A fitted model's guesses for real and hypothetical materials:

TiMg<sub>2</sub>O<sub>4</sub> in Fd-3m by ML-r²SCAN, quasi-harmonic to first order → mean linear thermal expansion coefficient at 300 K from r2SCAN 7 ×10⁻⁶ K⁻¹
Al<sub>18</sub>Mo<sub>2</sub>Mg<sub>3</sub> in Fd-3m by ML-r2SCAN meta-GGA → average linear thermal expansivity at T = 300 K 13 ×10⁻⁶ K⁻¹
Mn<sub>2</sub>SiSn in P2<sub>1</sub>3 by ML-r2SCAN meta-GGA → average linear thermal expansivity at T = 300 K 21 ×10⁻⁶ K⁻¹
AlGa<sub>3</sub>P<sub>4</sub> in P-43m by ML-r2SCAN meta-GGA → average linear thermal expansivity at T = 300 K 5 ×10⁻⁶ K⁻¹
Sb in R-3m by ML-r²SCAN+rVV10, quasi-harmonic to first order → mean linear thermal expansion coefficient at 300 K from r2SCAN 13 ×10⁻⁶ K⁻¹
AlCoPt2F14 in P21/c by ML-r²SCAN, quasi-harmonic to first order → mean linear thermal expansion coefficient at 300 K from r2SCAN 18 ×10⁻⁶ K⁻¹
C<sub>4</sub>H<sub>6</sub>O<sub>2</sub>S<sub>2</sub> in P-1 by ML-r2SCAN meta-GGA → average linear thermal expansivity at T = 300 K 25 ×10⁻⁶ K⁻¹
In<sub>3</sub>Ce<sub>4</sub>Ca<sub>3</sub>SrPO<sub>19</sub> in P2<sub>1</sub> by ML-r²SCAN, quasi-harmonic to first order → mean linear thermal expansion coefficient at 300 K from r2SCAN 9 ×10⁻⁶ K⁻¹
DyPt3Si2 in Pnc2 by ML-r²SCAN, quasi-harmonic to first order → mean linear thermal expansion coefficient at 300 K from r2SCAN 9 ×10⁻⁶ K⁻¹
Au<sub>9</sub>Sn<sub>4</sub>CoBa<sub>2</sub> in P6<sub>3</sub>mc by ML-r2SCAN meta-GGA → average linear thermal expansivity at T = 300 K 18 ×10⁻⁶ K⁻¹
Sn<sub>2</sub>CaMgAs<sub>4</sub> in I-4 by ML-r²SCAN+rVV10 → average linear thermal expansivity at T = 300 K 5 ×10⁻⁶ K⁻¹
In<sub>2</sub>RhLa<sub>5</sub> in P6<sub>3</sub> by ML-r²SCAN, quasi-harmonic to first order → mean linear thermal expansion coefficient at 300 K from r2SCAN 12 ×10⁻⁶ K⁻¹
Mo<sub>5</sub>Si<sub>3</sub> in I4/mcm by ML-r2SCAN meta-GGA → average linear thermal expansivity at T = 300 K 7 ×10⁻⁶ K⁻¹
GaNb<sub>2</sub>Ge in P6<sub>3</sub>/mmc by ML-r²SCAN, quasi-harmonic to first order → mean linear thermal expansion coefficient at 300 K from r2SCAN 8 ×10⁻⁶ K⁻¹
LuBaLiS<sub>3</sub> in C2/m by ML-r²SCAN, quasi-harmonic to first order → mean linear thermal expansion coefficient at 300 K from r2SCAN 15 ×10⁻⁶ K⁻¹
Au<sub>4</sub>V<sub>6</sub>C<sub>3</sub>N in R-3m by ML-r²SCAN, quasi-harmonic to first order → mean linear thermal expansion coefficient at 300 K from r2SCAN 10 ×10⁻⁶ K⁻¹
Mg4Nb2O9 in P-3c1 by ML-r²SCAN, quasi-harmonic to first order → mean linear thermal expansion coefficient at 300 K from r2SCAN 9 ×10⁻⁶ K⁻¹
HfSi in Pnma by ML-r2SCAN meta-GGA → average linear thermal expansivity at T = 300 K 7 ×10⁻⁶ K⁻¹
Ru<sub>3</sub>Ga<sub>28</sub>Nb<sub>7</sub>Ba<sub>7</sub>O<sub>11</sub> in Amm2 by ML-r2SCAN meta-GGA → average linear thermal expansivity at T = 300 K 10 ×10⁻⁶ K⁻¹
ZnP2N4 in I-4 by ML-r2SCAN meta-GGA → average linear thermal expansivity at T = 300 K 3 ×10⁻⁶ K⁻¹
Ga<sub>3</sub>Y<sub>5</sub> in P6<sub>3</sub>/mcm by ML-r2SCAN meta-GGA → average linear thermal expansivity at T = 300 K 12 ×10⁻⁶ K⁻¹
TiVGeC in P63mc by ML-r²SCAN, quasi-harmonic to first order → mean linear thermal expansion coefficient at 300 K from r2SCAN 8 ×10⁻⁶ K⁻¹
MgV<sub>2</sub>NiPPt<sub>5</sub> in Pnma by ML-r²SCAN, quasi-harmonic to first order → mean linear thermal expansion coefficient at 300 K from r2SCAN 10 ×10⁻⁶ K⁻¹
Li<sub>11</sub>KP<sub>4</sub> in P3m1 by ML-r²SCAN+rVV10, quasi-harmonic to first order → mean linear thermal expansion coefficient at 300 K from r2SCAN 26 ×10⁻⁶ K⁻¹
ScIn3 in I4/mmm by ML-r2SCAN meta-GGA → average linear thermal expansivity at T = 300 K 17 ×10⁻⁶ K⁻¹
AgAlSeS in Cc by ML-r2SCAN meta-GGA → average linear thermal expansivity at T = 300 K 6 ×10⁻⁶ K⁻¹
Ca9Be2Ge2AsP9 in P21/c by ML-r²SCAN+rVV10, quasi-harmonic to first order → mean linear thermal expansion coefficient at 300 K from r2SCAN 12 ×10⁻⁶ K⁻¹
In<sub>2</sub>ZnNi<sub>2</sub> in Immm by ML-r2SCAN meta-GGA → average linear thermal expansivity at T = 300 K 15 ×10⁻⁶ K⁻¹
Zn2HgCdS4 in I-42m by ML-r²SCAN+rVV10, quasi-harmonic to first order → mean linear thermal expansion coefficient at 300 K from r2SCAN 5 ×10⁻⁶ K⁻¹
Au<sub>4</sub>Rh<sub>8</sub>Pt<sub>9</sub>Cu<sub>27</sub> in P6/mmm by ML-r2SCAN meta-GGA → average linear thermal expansivity at T = 300 K 11 ×10⁻⁶ K⁻¹
In<sub>2</sub>Eu in P6<sub>3</sub>/mmc by ML-r²SCAN, quasi-harmonic to first order → mean linear thermal expansion coefficient at 300 K from r2SCAN 16 ×10⁻⁶ K⁻¹
InBaO<sub>3</sub> in Pm-3m by ML-r²SCAN, quasi-harmonic to first order → mean linear thermal expansion coefficient at 300 K from r2SCAN 14 ×10⁻⁶ K⁻¹